Estimated by a model fitted to DFT

* orthorhombic Pd2B(101) on a tetragonal Nb5Ge3(101) substrate: ML-predicted r2SCAN+rVV10 work of separation 3.79 J/m²
* Pu2C3-type Y2C3(110) on a cubic Rb2O(110) substrate: ML-predicted r2SCAN+rVV10 (remark: this method failed a lab check: work of separation) work of separation 1.39 J/m²
* tetragonal Nd2O2Te(103) on a half-Heusler LiAlSi(110) substrate: ML-predicted r2SCAN+rVV10 work of separation 0.97 J/m²
* hexagonal Hf(0001) on a rhombohedral MgB9N(0001) substrate: ML-predicted r2SCAN+rVV10 (remark: this method failed a lab check: work of separation) work of separation 3.77 J/m²
* pyrochlore Bi2Ru2O7(111) on a rhombohedral Sb2TeSe2(0001) substrate: ML-predicted r2SCAN+rVV10 (remark: this method failed a lab check: work of separation) work of separation 0.5 J/m²
* P63/mmc GaS(0001) on P63/mmc K3Sb(10-10): ML-predicted r2SCAN+rVV10 work of separation 0.29 J/m²
* P4/mmm TaRu(110) on Fm-3m CaO(100): ML-predicted r2SCAN+rVV10 (remark: this method failed a lab check: work of separation) work of separation 1.96 J/m²
* hexagonal MoN(10-10) on an inverse perovskite Ti3InN(100) substrate: ML-predicted r2SCAN+rVV10 work of separation 4.3 J/m²
* CuAu-type NbIr(100) on a cubic InP(110) substrate: ML-predicted r2SCAN+rVV10 (remark: this method failed a lab check: work of separation) work of separation 3.06 J/m²
* I4/mcm Ir3Si(101) on P6222 NbSi2(10-11): ML-predicted r2SCAN+rVV10 work of separation 4.4 J/m²
* B3 AlSb(100) on a tetragonal Ba2PbO4(001) substrate: ML-predicted r2SCAN+rVV10 work of separation 1.75 J/m²
* rhombohedral perovskite LaCuO3(01-12) on a tetragonal Ga2AsP(001) [zincblende (100)] substrate: ML-predicted r2SCAN+rVV10 (remark: this method failed a lab check: work of separation) work of separation 3.12 J/m²
* Im-3m Ta(110) on Pm-3m Fe4N(111): ML-predicted r2SCAN+rVV10 work of separation 4.82 J/m²
* cubic CoSi2(111) on an orthorhombic CaSO4(001) substrate: ML-predicted r2SCAN+rVV10 (remark: this method failed a lab check: work of separation) work of separation 0.39 J/m²
* B2 NdZn(110) on a cubic Ta3Al2C(100) substrate: ML-predicted r2SCAN+rVV10 work of separation 3.07 J/m²
* P4/mmm FeNi(001) on F-43m BN(110): ML-predicted r2SCAN+rVV10 (remark: this method failed a lab check: work of separation) work of separation 3.32 J/m²
* anti-K2NiF4-type Ca4Bi2O(001) on a hexagonal ZnO(10-10) substrate: ML-predicted r2SCAN+rVV10 work of separation 1.15 J/m²
* TiN(001)/RhSi(110) (FeSi structure): ML-predicted r2SCAN+rVV10 (remark: this method has passed no lab check, and failed one on pairs that react) work of separation 1.72 J/m²
* orthorhombic Ag3Sn(100) on an orthorhombic Al4CO4(110) substrate: ML-predicted r2SCAN+rVV10 (remark: this method failed a lab check: work of separation) work of separation 0.51 J/m²
* P4/mbm Mo3B2(110) on Fm-3m ScSb(100): ML-predicted r2SCAN+rVV10 work of separation 2.64 J/m²
* P63/mmc Ti2AlC(0001) on P-31m Ta2N(0001): ML-predicted r2SCAN+rVV10 work of separation 6.36 J/m²
* Pm-3m FeNi3(110) on R-3 Ba2BiSbO6(11-20): ML-predicted r2SCAN+rVV10 (remark: this method failed a lab check: work of separation) work of separation 2.33 J/m²
* cubic SrMg(111) on a tetragonal TiAlN2(110) [rock salt (100)] substrate: ML-predicted r2SCAN+rVV10 work of separation 0.99 J/m²
* Fm-3m CdF2(110) on Fd-3m La2Zr2O7(110): ML-predicted r2SCAN+rVV10 work of separation 1.27 J/m²
* body-centered cubic W(100) on a rhombohedral KLaS2(10-14) substrate: ML-predicted r2SCAN+rVV10 (remark: this method failed a lab check: work of separation) work of separation 1.48 J/m²
* B32 LiGa(110) on a CaF2-type NiSi2(110) substrate: ML-predicted r2SCAN+rVV10 work of separation 1.63 J/m²
* La(001) on HfO2(001) (tetragonal zirconia structure): ML-predicted r2SCAN+rVV10 (remark: this method failed a lab check: a work of adhesion's change between two substrates) work of separation 1.64 J/m²
* W5Si3-type V5Si3(101) on a CsCl-type YbPd(110) substrate: ML-predicted r2SCAN+rVV10 work of separation 2.79 J/m²
* hexagonal Cr2AlC(0001) on a rhombohedral TlSbTe2(11-20) substrate: ML-predicted r2SCAN+rVV10 (remark: this method failed a lab check: work of separation) work of separation 2.29 J/m²
* tetragonal Nb4N5(001) on a body-centered cubic W(100) substrate: ML-predicted r2SCAN+rVV10 work of separation 5.11 J/m²
* B2 NdHg(110) on a hexagonal MoP(10-10) substrate: ML-predicted r2SCAN+rVV10 work of separation 2.43 J/m²
* InSe(0001) [P6_3/mmc] on a trigonal CaSb2O6(10-11) substrate: ML-predicted r2SCAN+rVV10 work of separation 0.29 J/m²